Q: What does ML-r2SCAN+rVV10 give for V2Ga3Bi2 [C2/m]?
A: The imaginary part of the interband dielectric function at 3 eV is 23.

Task: estimate the ML-r2SCAN+rVV10 result for Bi4FeRh3Tb2 [P-4m2, #115].
Answer: imaginary part of the interband dielectric function at 3 eV 12